Estimates, from a fitted model

Columns: ML-estimated compression modulus [GPa]; ML-estimated shear modulus [GPa]; ML-estimated Debye characteristic temperature [K]; ML-estimated thermal conductivity κ [W/(m K)]
VPd2O4 (P-1): 118 38 346 5.6
LaCoS$_3$: 77 37 317 1.73
YAl$_3$(LaO$_3$)$_4$: 171 90 517 3.43
Mn2.43Fe0.47Ca0.12Ga1.98Si2.8Ti0.2O12: 165 77 614 3.43
Li$_{0.9}$K$_{0.1}$ScF$_4$: 63 31 457 3.93
Sn$_4$Au$_3$: 76 20 163 31.7
LiClO$_3$: 27.4 16 352 1.71
La2SnS: 64 30 239 1.86
In$_{0.05}$Al$_{0.95}$S: 37.9 22 320 4.61
Ba$_{0.7}$Pt$_{0.3}$: 17.8 7.0 108 2.34
Ni$_{0.97}$Rh$_{0.03}$: 190 80 462 126
C$_6$O$_5$I$_2$N$_2$: 10.7 6.2 185 2.52
YbZn2Bi1.9Sb0.1: 46.5 19 164 1.67
TlDySe2: 42.3 24 181 1.07
InCl3: 13.4 7.8 166 1.69
CaIr$_{0.29}$Pt$_{0.71}$O$_3$: 158 62 373 4.47
Ir$_4$Ru: 338 220 425 121
Sm$_4$Zr$_4$Mn$_2$O$_{21}$: 151 62 441 2.38
MgAl$_2$: 62 28 443 149
Cr2ZnC: 168 90 533 12.5
K$_3$GaN: 23.1 11 223 1.30
H10NaTb3: 61 42 420 3.10
LaCr2: 68 21 213 5.3
Ni2C: 218 72 448 26.5
Mg(BO$_2$)$_2$: 174 100 909 14.4
IrRu4: 321 200 497 86
TlAs: 49.3 20 171 3.90
Ta$_2$PbSe$_6$: 45.7 20 164 1.34
Mo$_{1.8}$Sc$_{0.2}$S$_3$: 100 53 381 4.31
Sr(RhBi$_3$)$_4$: 69 23 152 4.00
Bi$_2$MgSe$_4$: 44.6 21 192 0.91
La$_{1.4}$Nd$_{0.6}$C$_{2.566}$: 84 40 308 2.99